Machine-learning estimates, not calculations

[ML-predicted r2SCAN+rVV10] Tl(0001) on ZnO(11−20) (wurtzite structure) (remark: this method failed a lab check: a work of adhesion's change between two substrates): work of separation = 0.7 J/m²
[ML-predicted r2SCAN+rVV10] L12 NbIr3(100)/orthorhombic SrNbO3(101) junction: work of separation = 4 J/m²
[ML-predicted r2SCAN+rVV10] orthorhombic Cu2GeTe3(101)/tetragonal Ni2B(110) junction: work of separation = 2.9 J/m²
[ML-predicted r2SCAN+rVV10] Pb(111) on InTaO4(−111) (wolframite structure) (remark: this method failed a lab check: a work of adhesion's change between two substrates): work of separation = 0.6 J/m²
[ML-predicted r2SCAN+rVV10] Fm-3m CaF2(110) on Cc Cu2GeS3(010): work of separation = 0.8 J/m²
[ML-predicted r2SCAN+rVV10] cubic Nb3Ge(110)/fcc Ag(100) junction: work of separation = 2.7 J/m²
[ML-predicted r2SCAN+rVV10] Pm-3m SrTl(110) on Fm-3m Rh2P(110): work of separation = 2.6 J/m²
[ML-predicted r2SCAN+rVV10] cubic RuAl(100)/orthorhombic YCuS2(100) junction (remark: this method failed a lab check: work of separation): work of separation = 2.6 J/m²
[ML-predicted r2SCAN+rVV10] rock-salt InTe(100)/cubic TiW(100) [bcc (100)] junction: work of separation = 2.5 J/m²
[ML-predicted r2SCAN+rVV10] GeO2(100) (rutile structure)–Sr(001) interface (remark: this method failed a lab check: a work of adhesion's change between two substrates): work of separation = 2.4 J/m²
[ML-predicted r2SCAN+rVV10] P63mc GaN(11-20) on Cmc21 Bi2GeO5(110): work of separation = 0.9 J/m²
[ML-predicted r2SCAN+rVV10] tetragonal Ti5Se4(110)/monoclinic YTaO4(11-1) junction (remark: this method failed a lab check: work of separation): work of separation = 0.9 J/m²